These calculated values have been blurred a little, so none is exact

4H-SiC, nearest-neighbor pair of an extra, interstitial fluorine atom and oxygen substituting for carbon by approximate HSE06 -> fixed-charge binding energy (q = 0) 2.33 eV
monoclinic HfO2 [P21/c], vacancy of O next to a vacancy of O by approximate HSE06 -> Fermi-level-dependent binding energy at mid-gap -0.99 eV